crystal, symmetry, case, method, remark, result
NaTa0.25Sb0.75O3/AgTaO3 on SrTiO3(001), -, -, an ML model of a dielectric-dependent hybrid + SOC, this method failed a lab check, CBO (AgTaO3 − NaTa0.25Sb0.75O3) 0.2 eV
Ca6Pb12O4H4S15I2, C2/m, -, ML-vdW-DF3-opt2, -, enthalpy of formation -1.2 eV per atom
β-Al1.25In0.25Ga0.5O3/β-Al1.5In0.5O3 on β-Al0.5Ga1.5O3(010), -, -, an ML model of a dielectric-dependent hybrid + SOC, this method failed a lab check, VBO (β-Al1.25In0.25Ga0.5O3 − β-Al1.5In0.5O3) 0.1 eV
Sn3N4, Fd-3m, Si on N's site, ML-r²SCAN with HSE06 band edges, further charges may be stable, (1+/0) charge transition level above the VBM 1.6 eV
Ru2MnHf, Pmmn, -, ML-DFT (r2SCAN), -, enthalpy of formation -0.4 eV per atom
TiSc2K2Te6, C2/m, -, ML-DFT (r2SCAN), -, predicted band gap Eg 0.4 eV
Sc2V2C3, C2/m, (010) surface, ML-DFT (r2SCAN), -, work function Φ 3.6 eV
Gd2RbF7, Cmmm, -, ML-G0W0 with spin-orbit coupling, -, predicted band gap Eg 10.8 eV